Predictions of a model fitted to DFT.

- tetragonal Y2Ge2O7(100)/tetragonal CdZnTe2(112) [zincblende (110)] junction: ML-r²SCAN+rVV10 with HSE06 band edges band offset VBM(Y2Ge2O7) − VBM(CdZnTe2) -3.7 eV